Output of a DFT surrogate (not first-principles results)

Within ML-RPBE, the (131) surface of Cu2TiO4 in C2/m is found to have a ΔE_H (RPBE) of -0.87 eV.
Within an ML model of the study of adsorption in HSE06 (starting from r2SCAN's structures), cubic AcPtZn(110) surface in P2₁3, No. 198 is found to have a hydrogen adsorption energy calculated with the HSE06 hybrid functional of -0.44 eV.
Within ML-RPBE, the (110) surface of Zr3Mg4Bi in Im-3m is found to have a ΔE_N (RPBE) of -2.24 eV.
The (001) surface of Ti3Ta9Si4 in Pm was studied in an ML model of the study of adsorption in HSE06+D4 (starting from r2SCAN's structures), where its oxygen adsorption energy E_ads at the HSE06-D4 level equals -3.13 eV.
cubic La₇Sc(100) surface in Fm3̄m, No. 225 was studied in ML-RPBE, where its ΔE_N (RPBE) equals -2.57 eV.
Within ML-BEEF-vdW, on RPBE's structures, orthorhombic YCuIr₂(100) surface in Amm2, No. 38 is found to have an energy of adsorption Ead of hydrogen at the BEEF-vdW level of -0.72 eV.
Within ML-RPBE, the (103) surface of Fe4NiPd3 in I4/mmm is found to have an energy of adsorption of OH (GGA-RPBE) of -0.52 eV.
Within an ML model of the study of adsorption in HSE06+D4 (starting from r2SCAN's structures), tetragonal Mn₃Cr₉W₄C₄(103) surface in P4/mmm, No. 123 is found to have a hydrogen adsorption energy E_ads at the HSE06-D4 level of -1.17 eV.
hexagonal PrPdCd(101̄0) surface in P6̄2m, No. 189 was studied in an ML model of the study of adsorption in HSE06+D4 (starting from r2SCAN's structures), where its hydrogen adsorption energy E_ads at the HSE06-D4 level equals -0.64 eV.
The (010) surface of Sr3Ca2O5 in Cmmm was studied in an ML model of the study of adsorption in HSE06+D4 (starting from r2SCAN's structures), where its hydrogen adsorption energy E_ads at the HSE06-D4 level equals 0.65 eV.
orthorhombic CrNi₂Ga₂(001) surface in Pmma, No. 51 was studied in ML-DFT (r2SCAN), where its ΔE_CH₃* (r2SCAN) equals 0.61 eV.
monoclinic TaVTe₄(001) surface in P2/m, No. 10 was studied in ML-RPBE, where its ΔE_O (RPBE) equals 1.41 eV.
tetragonal YHf₂Re₆(001) surface in I4₁/amd, No. 141 was studied in ML-RPBE, where its ΔE_S (RPBE) equals -3.08 eV.
The (100) surface of ScMgSn3 in Pbcm was studied in ML-DFT (r2SCAN), where its r²SCAN adsorption energy of H equals -0.09 eV.
Within ML-RPBE, tetragonal IrZn₁₂Pt₁₂Zr₇(001) surface in P4/mmm, No. 123 is found to have a ΔE_H (RPBE) of -0.21 eV.
orthorhombic Cs₄Cd₂PbSn(120) surface in Amm2, No. 38 was studied in ML-RPBE, where its ΔE_C (RPBE) equals 4.07 eV.
Within ML-RPBE, tetragonal Mn₄Pd₅(301) surface in I4/mmm, No. 139 is found to have a ΔE_O (RPBE) of -0.20 eV.
Within an ML model of the study of adsorption in HSE06+D4 (starting from r2SCAN's structures), monoclinic CaPd₃Bi₂(201̄) surface in C2/m, No. 12 is found to have a hydrogen adsorption energy E_ads at the HSE06-D4 level of -0.01 eV.
Within ML-RPBE, orthorhombic Pd₅AgAu₆(131) surface in Cmmm, No. 65 is found to have an energy of adsorption of CO (GGA-RPBE) of -1.39 eV.
Within ML-RPBE, monoclinic Ta₃Zn₅Bi₃O₁₃(010) surface in P2₁/c, No. 14 is found to have a ΔE_H (RPBE) of -0.09 eV.
orthorhombic BaPtAu(130) surface in Cmcm, No. 63 was studied in ML-RPBE, where its ΔE_H (RPBE) equals -0.28 eV.
monoclinic Ga₅As₃Te₃(010) surface in Pc, No. 7 was studied in ML-RPBE, where its ΔE_O (RPBE) equals 0.89 eV.
Within an ML model of the study of adsorption in HSE06+D4 (starting from r2SCAN+rVV10's structures), triclinic Al₃NbO₆(001) surface in P1, No. 1 is found to have a sulfur adsorption energy E_ads at the HSE06-D4 level of -1.54 eV.
Within an ML model of the study of adsorption in HSE06 (starting from r2SCAN+rVV10's structures), monoclinic Ge₃Ho₂Ru₄(201̄) surface in C2/m, No. 12 is found to have a sulfur adsorption energy calculated with the HSE06 hybrid functional of -2.32 eV.
rhombohedral Ta₃S₄(0001) surface in R3̄, No. 148 was studied in ML-RPBE, where its energy of adsorption of OH (GGA-RPBE) equals -1.55 eV.
orthorhombic LaY₂Pt(010) surface in Cmcm, No. 63 was studied in ML-RPBE, where its energy of adsorption of CO (GGA-RPBE) equals -2.38 eV.
trigonal LiHf₂InHg₃Au₅(0001) surface in P3̄m1, No. 164 was studied in an ML model of the study of adsorption in HSE06+D4 (starting from r2SCAN+rVV10's structures), where its ΔE_ads(CO) at the HSE06-D4 level equals -0.40 eV.
trigonal W₂CuSn(101̄2) surface in P3̄m1, No. 164 was studied in an ML model of the study of adsorption in HSE06 (starting from r2SCAN's structures), where its HSE06 adsorption energy of CH₃ equals 0.17 eV.
monoclinic Zr₅C₆(021) surface in C2/m, No. 12 was studied in ML-RPBE, where its ΔE_N (RPBE) equals -1.05 eV.
Within ML-RPBE, the (10-12) surface of ZrTiZn2 in P3 is found to have an energy of adsorption of CO (GGA-RPBE) of -2.41 eV.
orthorhombic Ir₆Sn₅Si(114) surface in Immm, No. 71 was studied in ML-DFT (r2SCAN), where its ΔE_NH₃* (r2SCAN) equals -0.95 eV.
The (10-12) surface of Pd2In2Ir in P-3m1 was studied in an ML model of the study of adsorption in HSE06 (starting from r2SCAN+rVV10's structures), where its hydrogen adsorption energy calculated with the HSE06 hybrid functional equals -0.70 eV.